# Learned estimates of DFT results for real and hypothetical materials (not calculations)

At the ML-DFT-r2SCAN level, IrZrLu in Imma shows an energy of formation of -0.79 eV/atom. At the ML-DFT-PBEsol level, SnAs3P8 in P3m1 shows an energy of formation of 0.01 eV/atom.